Estimated by a model fitted to DFT

{"compound": "zircon-type ZrSiO4", "system": "fluorine-carbon pair (F_O–C_Si)", "method": "ML-predicted HSE06 hybrid DFT", "complex binding energy for (C_Si–F_O)[−] formed from C_Si[0] + F_O[−] (positive = bound) [eV]": 1.62}
{"compound": "tetragonal strontium titanate", "system": "copper-germanium pair (Cu_i–Ge_Ti)", "method": "surrogate HSE06 hybrid DFT", "complex binding energy for (Ge_Ti–Cu_i)[2+] formed from Ge_Ti[0] + Cu_i[2+] (positive = bound) [eV]": 0.06}
{"compound": "zinc telluride", "space_group": "F-43m, #216", "system": "hydrogen-tin pair (H_i–Sn_Zn)", "method": "ML-HSE06 hybrid DFT", "complex binding energy for (Sn_Zn–H_i)[3+] formed from Sn_Zn[2+] + H_i[+] (positive = bound) [eV]": -0.66}
{"compound": "hafnium oxide", "space_group": "Pca21, #29", "system": "yttrium-calcium pair (Y_Hf–Ca_Hf)", "method": "ML-predicted HSE06 hybrid DFT", "complex binding energy for neutral pair from neutral constituents (positive = bound) [eV]": 0.61}
{"compound": "gallium antimonide-I", "system": "zinc-titanium pair (Zn_Ga–Ti_Ga)", "method": "ML-HSE06 hybrid DFT", "complex binding energy for neutral pair from neutral constituents (positive = bound) [eV]": 0.99}
{"compound": "disilicon dinitride oxide", "space_group": "Cmc21, #36", "system": "nickel-lithium pair (Ni_i–Li_Si)", "method": "ML-estimated HSE06 hybrid DFT", "complex binding energy for Fermi energy at the conduction band edge (positive = bound) [eV]": -0.24}
{"compound": "anatase (titanium dioxide)", "system": "nickel-cobalt pair (Ni_i–Co_i)", "method": "ML-estimated HSE06 hybrid DFT", "complex binding energy for Fermi energy at mid-gap (positive = bound) [eV]": -0.41}
{"compound": "sapphire (alumina)", "system": "complex formed by a vanadium interstitial defect and aluminum-site yttrium", "method": "estimated HSE06 hybrid DFT", "complex binding energy for neutral pair from neutral constituents (positive = bound) [eV]": 0.57}